1. Si0.1875Ge0.8125/Si0.71875Ge0.28125 interface, (110) orientation, at the in-plane lattice constant of GaAs: ML-HSE06 + SOC (remark: this method failed a lab check) conduction band offset ΔEc (positive if lower in Si0.1875Ge0.8125) -0.28 eV
2. GaAs0.9375Sb0.0625/germanium interface, (001) orientation, at the in-plane lattice constant of In0.5Ga0.5P: ML-HSE06 + SOC (remark: this method failed a lab check) conduction band offset ΔEc (positive if lower in GaAs0.9375Sb0.0625) 0.04 eV
3. In0.5Ga0.5P/ZnSe0.875Te0.125 on GaSb(001): ML-HSE06 + SOC (remark: this method failed a lab check) conduction band offset ΔEc (positive if lower in In0.5Ga0.5P) 0.22 eV
4. Al0.375Ga0.625As0.375P0.625/aluminum arsenide interface, (110) orientation, at the in-plane lattice constant of GaAs: ML-HSE06 + SOC (remark: this method failed a lab check) conduction band offset ΔEc (positive if lower in Al0.375Ga0.625As0.375P0.625) -0.12 eV
5. CdS0.25Se0.75/Hg0.1875Cd0.125Mg0.6875Se interface, (001) orientation, at the in-plane lattice constant of InP: ML-HSE06 + SOC (remark: this method failed a lab check) conduction band offset ΔEc (positive if lower in CdS0.25Se0.75) 0.47 eV
6. In0.8125Ga0.1875As/Cd0.3125Mg0.6875Se0.5Te0.5 interface, (001) orientation, at the in-plane lattice constant of ZnTe: ML-HSE06 + SOC (remark: this method failed a lab check) conduction band offset ΔEc (positive if lower in In0.8125Ga0.1875As) 1.19 eV
7. GaAs0.625Sb0.375/Al0.5625Ga0.4375As0.375Sb0.625 on Hg0.1875Cd0.8125S(110): ML-HSE06 + SOC (remark: this method failed a lab check) conduction band offset ΔEc (positive if lower in GaAs0.625Sb0.375) 0.62 eV
8. In0.625Al0.375As/aluminum antimonide interface, (001) orientation, at the in-plane lattice constant of InP: ML-HSE06 + SOC (remark: this method failed a lab check) conduction band offset ΔEc (positive if lower in In0.625Al0.375As) 0.54 eV